Estimates, from a fitted model

Columns: ML-estimated melting point [K]; ML-estimated formation enthalpy [eV/atom]; ML-estimated bulk modulus [GPa]; ML-estimated average volume per atom [Å³]; ML-estimated Vickers hardness [HV]
K₂MoF₆ (Fm3̄m, No. 225): 920, -2.92, 25, 15.96, 216
RbCd₂H₃: 590, -0.09, 21, 18.31, 140
VPdSi: 1700, -0.55, 180, 13.98, 641
NaHfCuTe₃ (Pnma, No. 62): 1200, -0.81, 33, 26.7, 157
LaPt₃B: 1900, -0.87, 160, 16.39, 534
Co3Se: 1200, -0.09, 110, 12.94, 410
ScO₃: 1500, -2.45, 130, 10.68, 626
Rb₁.₂₃Cs₀.₇₇TeBr₆: 930, -1.16, 14, 35.7, 69